These calculated values have been blurred a little, so none is exact

Formula	Symmetry	System	Functional	Transition level for 0/-1 relative to the VBM [eV]
monoclinic HfO2	P21/c	Nb on Hf's site next to Si on Hf's site	approximate HSE06	4.63